Machine-learning estimates, not calculations

With surrogate HSE06, we obtain for the complex formed by interstitial sodium and antisite oxygen on the hafnium sublattice in monoclinic HfO2 (remark: shallow levels aren't counted) an E(1-/2-) - E_VBM of 3.94 eV. With ML-estimated HSE06, we obtain for the complex formed by interstitial nickel and interstitial hydrogen in zinc blende CSi (remark: shallow levels aren't counted) an E_CBM - E(2+/1+) of 2.22 eV.